According to ML-r2SCAN+rVV10, MgRu2Te5 (magnesium ruthenium telluride) in No. 29 (temperature: 300) has a r2SCAN-BTE orientationally averaged lattice thermal conductivity at 300 K in the isotopically pure limit of 8.3 W/(m K).
At the ML-r2SCAN+rVV10 with HSE06 band edges level, cubic GeTe(100) with a hexagonal Pt2B(10-10) overlayer (remark: this method failed a lab check) shows an electron barrier height of 0.49 eV.
At the ML-r2SCAN+rVV10 with HSE06 band edges level, Nb on W's site in WSeS in P-6m2 (remark: further charges may be stable) shows an ε(0/−) − E_v of 0.08 eV.
According to ML-r2SCAN with hybrid band edges, the amorphous Ga0.6Ca0.4S1.11N0.12/GaN interface (remark: a learned potential made the glass; this method failed a lab check) has a conduction band offset (barrier for electrons) of 1.19 eV.